Estimates for ideal, clean interfaces

Fm-3m Be2C(111) on top of I-4 Cu2ZnSnS4(100) by ML-estimated r²SCAN+rVV10 => work of separation per unit area 0.62 J m-2
Im-3m V(111) on top of Fm-3m Th(100) by ML-estimated r²SCAN+rVV10 => work of separation per unit area 3.2 J m-2
Im-3m Na(110) on top of P42/mnm V8N(110) by ML-estimated r²SCAN+rVV10 => work of separation per unit area 1.29 J m-2
P21/m Ta2Se3(10-1) on top of Fd-3m MgCu2(100) by ML-estimated r²SCAN+rVV10 => work of separation per unit area 1.17 J m-2
F-43m BN(110) on top of Ia-3 Dy2O3(110) by ML-estimated r²SCAN+rVV10 => work of separation per unit area 1.85 J m-2
I4/mcm Cr5B3(112) on top of Pmn21 Cu2ZnSiS4(010) by ML-estimated r²SCAN+rVV10 (remark: this method failed a lab check: work of separation) => work of separation per unit area 2.41 J m-2
Fd-3m CoCr2O4(110) on top of Pm-3m CsBr(110) by ML-estimated r²SCAN+rVV10 => work of separation per unit area 0.53 J m-2
P4/mmm BaNb7O9(001) on top of Pm-3m YbIn(100) by ML-estimated r²SCAN+rVV10 => work of separation per unit area 1.85 J m-2
I4/mmm ZrH2(101) on top of I-42m Cu2CdGeTe4(001) by ML-estimated r²SCAN+rVV10 (remark: this method failed a lab check: work of separation) => work of separation per unit area 1.15 J m-2
Ti(0001) deposited on Ti-terminated 312 MAX-structured Ti3SiC2(0001) by ML-estimated r²SCAN+rVV10 (remark: this method has passed no lab check, and failed one on pairs that react) => interface separation energy 4.12 J m-2
R3m KNO3(11-20) on top of R-3m RbHoSe2(10-14) by ML-estimated r²SCAN+rVV10 => work of separation per unit area 0.44 J m-2
P4/nmm ZrS(001) on top of Cmcm AgCuS(010) by ML-estimated r²SCAN+rVV10 (remark: this method failed a lab check: work of separation) => work of separation per unit area 0.78 J m-2
Im-3m Na(110) on top of I4/mcm Mo5Si3(110) by ML-estimated r²SCAN+rVV10 => work of separation per unit area 1.55 J m-2
Pd(111) deposited on CuAl2-structured Mo2B(101) by ML-estimated r²SCAN+rVV10 (remark: this method has passed no lab check, and failed one on pairs that react) => interface separation energy 4.53 J m-2
Pm-3m SrHg(110) on Fm-3m Rh2P(110) by ML-estimated r²SCAN+rVV10 => work of separation per unit area 2.58 J m-2
CuAu(101) on TiSi(001) (FeB structure) by ML-estimated r²SCAN+rVV10 (remark: this method has passed no lab check, and failed one on pairs that react) => interface separation energy 2.79 J m-2
Fm-3m Ag(111) on top of R-3m Ge4As2Te7(0001) by ML-estimated r²SCAN+rVV10 (remark: this method failed a lab check: work of separation) => work of separation per unit area 0.8 J m-2
Fd-3m ZnGa2O4(110) on top of F-43m ZnSe(110) by ML-estimated r²SCAN+rVV10 => work of separation per unit area 1.01 J m-2
Pbam Y4C5(010) on top of R-3 YI3(0001) by ML-estimated r²SCAN+rVV10 (remark: this method failed a lab check: work of separation) => work of separation per unit area 0.46 J m-2
I4/mcm CoSn2(100) on top of F-43m ZnS(110) by ML-estimated r²SCAN+rVV10 (remark: this method failed a lab check: work of separation) => work of separation per unit area 0.51 J m-2
Fm-3m BaO(100) on top of Fm-3m SrS(100) by ML-estimated r²SCAN+rVV10 => work of separation per unit area 0.43 J m-2
Fm-3m Cs2TeBr6(100) on top of P212121 GeF2(100) by ML-estimated r²SCAN+rVV10 => work of separation per unit area 0.25 J m-2
Fm-3m Co2FeAl(100) on top of P-3m1 SrMg2Sb2(0001) by ML-estimated r²SCAN+rVV10 (remark: this method failed a lab check: work of separation) => work of separation per unit area 2.1 J m-2
Pnma NdScO3(100) on Fm-3m LiBr(100) by ML-estimated r²SCAN+rVV10 => work of separation per unit area 0.67 J m-2
P63/mmc InGaO3(0001) on top of Pnma SrZnO2(100) by ML-estimated r²SCAN+rVV10 => work of separation per unit area 1.45 J m-2
P-3m1 Ti2O(0001) on top of P63/mmc Ti3AlC2(0001) by ML-estimated r²SCAN+rVV10 => work of separation per unit area 4.42 J m-2
P4/mbm Ta3B2(100) on R-3m RbDyS2(10-11) by ML-estimated r²SCAN+rVV10 (remark: this method failed a lab check: work of separation) => work of separation per unit area 1.73 J m-2
Imm2 Cu2SnTe3(010) on top of I-42d ZnSnSb2(110) by ML-estimated r²SCAN+rVV10 (remark: this method failed a lab check: work of separation) => work of separation per unit area 0.95 J m-2
Pm-3m Fe4N(110) on top of P21/c LaTaO4(100) by ML-estimated r²SCAN+rVV10 (remark: this method failed a lab check: work of separation) => work of separation per unit area 1.66 J m-2
Pm-3m Ti3AlN(110) on top of Pm-3m MgAu(110) by ML-estimated r²SCAN+rVV10 => work of separation per unit area 2.79 J m-2
P63/mcm Sc5Si3(10-10) on top of C2/m Hf2Te(001) by ML-estimated r²SCAN+rVV10 => work of separation per unit area 1.93 J m-2
I4/mcm Zr2Ni(110) on P63/mmc Mg(0001) by ML-estimated r²SCAN+rVV10 => work of separation per unit area 2.18 J m-2